Surrogate-model predictions

- HoTl(111) [Pm-3m]/AgI(111)B [F-43m] interface: ML-predicted r2SCAN+rVV10 (remark: this method failed a lab check: work of separation) ideal work of separation 1.4 J m-2
- Mo2N(101) [I4_1/amd]/YSi2(103) [I4_1/amd] interface: ML-predicted r2SCAN+rVV10 ideal work of separation 4 J m-2